# Neural-network predictions for possibly hypothetical materials

crystal & method & n-type Schottky barrier height [eV] \\
\hline
zircon-structured YPO4(100) with an In(101) overlayer & ML-r2SCAN+rVV10 with HSE06 band edges & 3.18 \\
lithiophosphate-structured Li3PO4(110) with an Ag(001) overlayer & ML-r2SCAN+rVV10 with HSE06 band edges & 4.61 \\
rutile-structured SnO2(101) with a W(110) overlayer & ML-r2SCAN+rVV10 with HSE06 band edges & -0.28 \\
ZrO2(100) (polar orthorhombic hafnia type) with a Sn(100) overlayer & ML-r2SCAN+rVV10 with HSE06 band edges & 1.31 \\
rock salt-structured BaO(001) with a Cu(111) overlayer & ML-r2SCAN+rVV10 with HSE06 band edges & 1.69 \\
rock salt-structured CaO(110) with a Zr(0001) overlayer & ML-r2SCAN+rVV10 with HSE06 band edges & 1.21 \\
orthorhombic perovskite-structured CaZrO3(001) with an AgMg(110) overlayer & ML-r2SCAN+rVV10 with HSE06 band edges & 1.31 \\
lithiophosphate-structured Li3PO4(110) with a Pt(001) overlayer & ML-r2SCAN+rVV10 with HSE06 band edges & 5.22 \\
Pb(111) on LaScO3(100) (orthorhombic perovskite structure) & ML-r2SCAN+rVV10 with HSE06 band edges & 2.36 \\
baryte-structured BaSO4(001) with an Ir(001) overlayer & ML-r2SCAN+rVV10 with HSE06 band edges & 4.63 \\
orthorhombic perovskite-structured LaInO3(010) with a Cr(110) overlayer & ML-r2SCAN+rVV10 with HSE06 band edges & 1.00 \\
wolframite-structured MgWO4(−111) with an Ag(111) overlayer & ML-r2SCAN+rVV10 with HSE06 band edges & 0.63 \\
Ca-terminated orthorhombic perovskite-structured CaSnO3(010) with a Ce(111) overlayer & ML-r2SCAN+rVV10 with HSE06 band edges & -0.03 \\
Si-terminated X1 oxyorthosilicate-structured La2SiO5(010) with a Cr(110) overlayer & ML-r2SCAN+rVV10 with HSE06 band edges & 1.84 \\
orthorhombic perovskite-structured YAlO3(100) with a Pb(001) overlayer & ML-r2SCAN+rVV10 with HSE06 band edges & 3.21 \\
Hf-terminated orthorhombic perovskite-structured SrHfO3(101) with a Na(110) overlayer & ML-r2SCAN+rVV10 with HSE06 band edges & 1.03 \\
wurtzite-structured GaN(11−20) with a V(110) overlayer & ML-r2SCAN+rVV10 with HSE06 band edges & 0.85 \\
Sr-terminated orthorhombic perovskite-structured SrZrO3(101) with a Cu(111) overlayer & ML-r2SCAN+rVV10 with HSE06 band edges & 1.99 \\
GeO2(0001) (quartz type) with a Sn(100) overlayer & ML-r2SCAN+rVV10 with HSE06 band edges & 0.28 \\
ilmenite-structured ZnTiO3(0001) with a Hf(0001) overlayer & ML-r2SCAN+rVV10 with HSE06 band edges & 0.72 \\
olivine-structured BeAl2O4(101) with a Ru(0001) overlayer & ML-r2SCAN+rVV10 with HSE06 band edges & 4.71 \\
SiO2(0001) (quartz type) with a Cd(0001) overlayer & ML-r2SCAN+rVV10 with HSE06 band edges & 1.91 \\
rock salt-structured KCl(110) with an Ir(111) overlayer & ML-r2SCAN+rVV10 with HSE06 band edges & 3.27 \\
matlockite-structured LaOBr(001) with a CuZn(110) overlayer & ML-r2SCAN+rVV10 with HSE06 band edges & 1.93 \\